Estimates, from a fitted model

# ML-estimated refractive index n; ML-estimated room-temperature thermal conductivity [W/mK]; ML-estimated formation enthalpy [eV/atom]; ML-estimated melting point [K]; ML-estimated highest optical mode frequency [THz]
KBr2Cl: 1.78 0.63 -1.16 437 8.30
Al2MoS6: 2.57 5.3 -0.94 1164 16.5
Yb2Os2O7: 2.73 4.2 -2.28 1951 20.7
SrGa2Se4: 2.41 1.4 -1.23 1290 8.60
KYO2 (Pnma): 1.81 6.1 -3.08 2210 14.5
KBC2Cl8: 1.62 1.1 -0.80 343 34.3
Tl2CoTe2H12O14: 1.77 1.0 -1.05 654 80.4
MgCaTi2O6: 2.27 2.9 -3.36 1979 23.8